KYSiS4? ML-estimated band gap is 3.57 electron-volts.
NdHo3Se6? ML-estimated band gap is 1.48 electron-volts.